# Predictions of a model fitted to DFT for materials that may not exist (not first-principles results)

Task: estimate the ML-r²SCAN result for orthorhombic Ge3NaPt [Cmcm].
Answer: N(EF) 0.268 per eV per atom

Task: estimate the ML-r²SCAN result for tetragonal AlMgSc2 [P4/mmm].
Answer: N(EF) 0.65 per eV per atom

Q: What does ML-r²SCAN give for triclinic As2GeMg2ReSc6 [P1]?
A: The N(EF) is 0.471 per eV per atom.

Task: estimate the ML-r²SCAN result for orthorhombic CoIr2Mg3Ni3Pt3 [Pmmm].
Answer: N(EF) 0.551 per eV per atom

Task: estimate the ML-r²SCAN result for monoclinic Co2Hf3RhZn4 [P2_1].
Answer: N(EF) 0.505 per eV per atom

Q: What does ML-PBEsol give for hexagonal C2CrMgN2Sm2 [P6_3/mmc]?
A: The N(EF) is 0.225 per eV per atom.

Q: What does ML-r²SCAN give for tetragonal Ba4O12Ta3Ti [P4mm]?
A: The N(EF) is 0.202 per eV per atom.

Q: What does ML-r²SCAN give for orthorhombic AgB3Ir4 [Fmmm]?
A: The N(EF) is 0.303 per eV per atom.